Learned estimates of DFT results for possibly hypothetical materials (not simulated directly).

[ML-r2SCAN+rVV10] film of AuSn(10-11) (P6_3/mmc) on tantalum(111) (Im-3m) (remark: this method failed a lab check): work of separation W_sep = 3.78 J/m²